Within ML-r²SCAN, a-HfO2 with an Al3Ir overlayer, interfacial oxygen 2 nm⁻² (remark: a learned potential made the glass; this method failed a lab check) is found to have an effective work function (EWF) of 3.6 eV.

Within ML-r²SCAN, a-SiO2 with an Au3Ni overlayer (remark: a learned potential made the glass; this method failed a lab check) is found to have an effective work function (EWF) of 4.8 eV.

Within ML-r²SCAN, Sn3Zn on amorphous SiO2 (remark: a learned potential made the glass; this method failed a lab check) is found to have an effective work function (EWF) of 4.2 eV.

a-SiO2 with a crystalline Ta3HfN4 overlayer was studied in ML-r²SCAN (remark: a learned potential made the glass; this method failed a lab check), where its effective work function (EWF) equals 4.7 eV.

Ti3Nb on amorphous Al2O3 with 4.5 O/nm² between them was studied in ML-r²SCAN (remark: a learned potential made the glass; this method failed a lab check), where its effective work function (EWF) equals 3.8 eV.

Within ML-r²SCAN, a-ZrO2 with a crystalline ReGa overlayer (remark: a learned potential made the glass; this method failed a lab check) is found to have an effective work function (EWF) of 4.1 eV.

Within ML-r²SCAN, a-ZrO2 with a crystalline TaAlN2 overlayer, interfacial oxygen 7 nm⁻² (remark: a learned potential made the glass; this method failed a lab check) is found to have an effective work function (EWF) of 4.2 eV.

In on amorphous Al2O3 was studied in ML-r²SCAN (remark: a learned potential made the glass; this method failed a lab check), where its effective work function (EWF) equals 3.9 eV.

Within ML-r²SCAN, MoIr on amorphous HfSiO4 (remark: a learned potential made the glass; this method failed a lab check) is found to have an effective work function (EWF) of 4.5 eV.

Within ML-r²SCAN, a-Al2O3 with a crystalline Mo3OsC4 overlayer, interfacial oxygen 4.5 nm⁻² (remark: a learned potential made the glass; this method failed a lab check) is found to have an effective work function (EWF) of 4.7 eV.

a-HfSiO4 with a Sc3Au overlayer was studied in ML-r²SCAN (remark: a learned potential made the glass; this method failed a lab check), where its effective work function (EWF) equals 3.7 eV.

a-HfO2 with a largely disordered LuTa overlayer, interfacial oxygen 7 nm⁻² was studied in ML-r²SCAN (remark: a learned potential made the glass; this method failed a lab check), where its effective work function (EWF) equals 3.4 eV.